* Mg2Ni3TeO8 (P4332): ML-r2SCAN+U incompressibility 151 GPa
* CdCu9Sn3Bi3S13 (#156): ML-r2SCAN+rVV10 elastic shear modulus 24.4 GPa
* YAg3Cl6 (#12): ML-r2SCAN optical permittivity ε_opt 3.54
* LaPdAg (#189): ML-r2SCAN αV/3 at 300 K 15.3 ppm/°C
* cadmium ferrite (#63), (1 3 0) surface: ML-RPBE hydrogen adsorption energy calculated with the RPBE functional -0.56 eV
* BiIn17Al6O36 (P1), (001) surface: ML-r2SCAN VBM depth below vacuum 5.66 eV
* InP/AlSb0.625As0.375 heterostructure (substrate: AlP(001)): ML-HSE06 with spin–orbit coupling (remark: this method failed a lab check) band offset CBM(second layer) − CBM(first layer) -0.06 eV
* Zr3Pt4Sb4 (Pc), (10-2) surface, from the bulk band edges: ML-r2SCAN+rVV10 VBM depth below vacuum 4.58 eV
* Li2HoWO4(PO4) (#73): ML-r2SCAN effective mass (holes) 10.7 mₑ
* molybdenum, dilute Si solute: ML-r2SCAN solution energy referenced to the solute's elemental chemical potential -0.54 eV
* ZnF2 (P42/mnm), interstitial Cu: ML-HSE06 (remark: further charges may be stable) charge-state transition level (1+/0) referenced to the VBM 5.69 eV
* gallium borate (#33), Cl incorporated on the O sublattice (ClO), in the growth that favours it most: ML-r2SCAN with HSE06 band edges (remark: further charges may be stable) energy of defect formation with the Fermi level at the gap centre 2.08 eV
* Co2NiRhAl4 (#166), Rh and Ni on each other's sites, charge: 0: ML-r2SCAN site-exchange energy for two neighboring atoms 0.03 eV
* a-(Al2O3)0.339(Y2O3)0.314(SiO2)0.347: ML-r2SCAN (remark: a learned potential made the glass) predicted Eg including tail states 4.44 eV
* InAs/AlP heterostructure (substrate: GaAs0.1875P0.8125(001)): ML-HSE06 with spin–orbit coupling (remark: this method failed a lab check) band offset VBM(first layer) − VBM(second layer) 1.55 eV
* P63/mmc Zr(0001) on Pnma SrHfO3(010): ML-r2SCAN+rVV10 with HSE06 band edges (remark: this method failed a lab check) Schottky barrier Φn 1.34 eV
* silver sulfide (#19), (0 0 1) surface: ML-r2SCAN specific surface energy 0.43 J m⁻²
* silver, dilute Nb solute: ML-r2SCAN solution energy referenced to the solute's elemental chemical potential 1.84 eV
* SrAs2NiS5 (#82): ML-r2SCAN predicted band-gap energy 0.89 eV
* PtZn on InAs(110): ML-r2SCAN interface energy 0.86 J m⁻²
* Fe2W2MoO12 (#2): ML-r2SCAN αV/3 at 300 K 9.4 ppm/°C
* MnPd2Pt (#123), (1 0 1) surface: ML-r2SCAN E_vac − EF 4.60 eV
* Rb7Sr2Be7GeBr27 (#12): ML-r2SCAN+rVV10 ΔHf -1.60 eV/atom
* Li3Ag17I2Br18 (P3m1), (10-12) surface, from the bulk band edges: ML-r2SCAN VBM depth below vacuum 6.02 eV
* crystalline V3NbC4/a-HfO2: ML-r2SCAN (remark: a learned potential made the glass) work per unit area to separate the interface without relaxation 1.29 J m⁻²
* Ga2AlV3O12 (#2), (1 0 3) surface, from the bulk band edges: ML-r2SCAN VBM depth below vacuum 8.06 eV
* Sn(110) on top of SnO2(110): ML-r2SCAN+rVV10 with HSE06 band edges (remark: this method failed a lab check) Schottky barrier Φn -0.30 eV
* CaTi4Bi4TeO18 (P-1): ML-HSE06 predicted band-gap energy 3.26 eV
* Al(111) on a BaO(110) substrate: ML-r2SCAN+rVV10 (remark: this method failed a lab check) reversible work per unit area to separate the interface into two free surfaces 1.38 J m⁻²
* ScNiAs (#62): ML-r2SCAN ΔHf -1.10 eV/atom
* a-Si0.76Al0.24O0.465N0.944: ML-r2SCAN (remark: a learned potential made the glass) εs 8.0
* AlAs/MgTe0.375S0.625 heterostructure (substrate: GaAs(001)): ML-HSE06 with spin–orbit coupling (remark: this method failed a lab check) band offset CBM(second layer) − CBM(first layer) 0.19 eV